These calculated values have been blurred a little, so none is exact

hafnon, HfSiO4, Cu_int(+1)
functional: approximate HSE06
hopping barrier for long-range diffusion (along [0 0 1]): 0.57 eV

zinc-blende InP, substitutional Be on the In site and Be substituting for In side by side
functional: approximate HSE06
remark: the host may rearrange around Be_In–Be_In(0)
binding energy (positive if they attract) (between neutral defects): 0.05 eV

4H-SiC, nearest-neighbour configuration of C substituting for Si and Mg at a site normally held by Si
functional: approximate HSE06
binding energy in the neutral charge state: 0.42 eV

diamond-cubic Ge in Fd-3m, interstitial F next to interstitial F
functional: approximate HSE06
charge transition level (0/-2) below the conduction band minimum: 0.01 eV